Surrogate-model predictions for materials that may not exist (not first-principles results):

Formula; Symmetry; Case; Functional; Ionization potential [eV]
copper tungsten selenide (Cu2WSe4); P-42m; (001) face; ML-r²SCAN; 5.3
RbAuUTeSe2; Cmcm; (041) face; ML-r²SCAN+rVV10; 4.4
Mg2PbO4; P-62m; (20-21) face; ML-r²SCAN; 6.2
Cd2TiZrO6; P21/c; (201) surface; ML-r²SCAN; 6.5